# Approximate values from a learned model for materials that may not exist

With ML-r2SCAN meta-GGA, we obtain for crystalline Mo3Ti on amorphous HfO2 with 2 O/nm² between them (remark: a learned potential made the glass) a unrelaxed work of separation of 3.0 J/m².
With ML-r2SCAN+rVV10 with HSE06 band edges, we obtain for the Pb (100)/monolayer Bi2Te3 contact (remark: this method failed a lab check) an electron barrier of -0.7 eV.